Estimates for ideal, clean interfaces

Q: What does ML-predicted r2SCAN+rVV10 give for a film of Cccm SrGa2Te4 (010) on P42/mnm MgF2 (110)?
A: The work of separation is 0.37 J m-2.

Q: What does ML-predicted r2SCAN+rVV10 give for a film of P-62m CaAgAs (10-10) on P63mc BeO (11-20)?
A: The work of separation is 0.61 J m-2.

Task: estimate the ML-predicted r2SCAN+rVV10 result for a film of Pm-3m LaMg (110) on Cc Cu2SnS3 (010) (remark: this method failed a lab check: work of separation).
Answer: work of separation 2.41 J m-2

Task: estimate the ML-predicted r2SCAN+rVV10 result for a film of Fm-3m Co2MnSn (100) on P213 CoSi (110).
Answer: work of separation 4.19 J m-2

Q: What does ML-predicted r2SCAN+rVV10 give for a film of I4/mmm TiGa3 (001) on Pca21 ZrO2 (100) (remark: this method failed a lab check: work of separation)?
A: The work of separation is 2.18 J m-2.

Q: What does ML-predicted r2SCAN+rVV10 give for Fd-3m YNi2(100) on P21/m Nb2Se3(10-1)?
A: The work of separation is 1.77 J m-2.

Q: What does ML-predicted r2SCAN+rVV10 give for a film of Fm-3m NdSb (100) on P-6m2 WC (10-10)?
A: The work of separation is 2.19 J m-2.

Q: What does ML-predicted r2SCAN+rVV10 give for a film of Im-3m Cs (100) on P42/mnm RuO2 (100)?
A: The work of separation is 1.88 J m-2.

Task: estimate the ML-predicted r2SCAN+rVV10 result for a film of Pm-3m Sc3InN (100) on P42/mnm CoGa3 (001).
Answer: work of separation 2.87 J m-2

Q: What does ML-predicted r2SCAN+rVV10 give for a film of P4/mmm SrNb4O6 (001) on P42/mnm Ti2N (210)?
A: The work of separation is 2.23 J m-2.

Task: estimate the ML-predicted r2SCAN+rVV10 result for a film of P63/mmc ZrNi3 (10-10) on Fm-3m CeO2 (111) (remark: this method failed a lab check: work of separation).
Answer: work of separation 2.16 J m-2

Q: What does ML-predicted r2SCAN+rVV10 give for a film of P6/mmm TaB2 (0001) on F-43m GaAs (110) (remark: this method failed a lab check: work of separation)?
A: The work of separation is 2.85 J m-2.

Q: What does ML-predicted r2SCAN+rVV10 give for MnP-type NiGe (210) covered by RuAl (110) (remark: this method has passed no lab check, and failed one on pairs that react)?
A: The work of separation is 3.2 J m-2.

Task: estimate the ML-predicted r2SCAN+rVV10 result for a film of P-3m1 Ta2C (0001) on P-4m2 Ga2AsP (100) [zincblende (110)] (remark: this method failed a lab check: work of separation).
Answer: work of separation 3.19 J m-2

Task: estimate the ML-predicted r2SCAN+rVV10 result for a film of Fd-3m HfMo2 (111) on Fm-3m Ca (111).
Answer: work of separation 2.46 J m-2

Q: What does ML-predicted r2SCAN+rVV10 give for a film of Pbcn Mo2C (010) on Pm-3m NiAl (110)?
A: The work of separation is 3.81 J m-2.